Mg3N (P63/m, hexagonal)
functional: ML-r2SCAN meta-GGA
ΔE_f: -0.46 eV per atom

Mg2Ga2Te2S3 (P1)
functional: ML-r2SCAN meta-GGA
shear modulus of elasticity: 19.1 GPa

amorphous Al94Hf6 oxynitride with 17% N
functional: ML-r2SCAN+rVV10
remark: a learned potential made the glass
energy of formation from the elements: -2.90 eV per atom

crystalline Ti3HfC4 gate on a-ZrO2, with 2 interfacial O atoms per nm²
functional: ML-r2SCAN meta-GGA
remark: a learned potential made the glass; this method failed a lab check
effective work function: 3.54 eV

anti-ThCr2Si2-type La2BiO2(101)/fluorite-type nickel disilicide (110) junction
functional: ML-r2SCAN+rVV10
remark: this method failed a lab check
interface separation energy: 1.13 J m⁻²

Fm-3m PbSe(100) on I4mm Pb2ZrTiO6(110) [perovskite (100)]
functional: ML-r2SCAN+rVV10 with HSE06 band edges
hole barrier from the film into the substrate: 1.95 eV

SnH5Ca2PO3 (Cc)
functional: ML-HSE06 hybrid DFT
high-frequency dielectric constant: 3.50

Co2RbSb2 (I4/mmm, tetragonal)
functional: ML-r2SCAN meta-GGA
incompressibility: 30.8 GPa